compound & theory & interface energy [J/m²] \\
\hline
BAs (001) with a NbB$_2$ overlayer & ML-DFT-r2SCAN & 1.72 \\
Cd$_2$SeTe (110) with an Au overlayer & ML-DFT-r2SCAN & 0.62 \\
Ga$_2$AsP (110) with a PdSb overlayer & ML-DFT-r2SCAN & 0.75 \\
ZnSe (001) with a Sc$_3$In overlayer & ML-DFT-r2SCAN & -1.53 \\